Estimates, from a fitted model

Columns: ML-estimated direct bandgap [eV]; ML-estimated energy gap [eV]; ML-estimated bulk modulus [GPa]; ML-estimated Young's modulus [GPa]
Pa-3 RuO0.117S1.833 1.72, 1.36, 193, 309
ScMoN3 2.18, 1.53, 134, 163
Al₂BeSe₄ 3.49, 3.76, 56, 77
GeS0.51Se0.49 1.38, 1.35, 38.8, 49.6
NaScSe₄Pd 1.11, 0.98, 42.1, 38.0
In₀.₉₆Y₀.₀₄Te₀.₉₉ 0.60, 0.55, 30.8, 39.9
In₂O₁₁P₂Sb₂ 4.57, 3.90, 62, 83
P2/c Ni₀.₈₉Cr₀.₁₁WO₄ 2.79, 2.78, 174, 189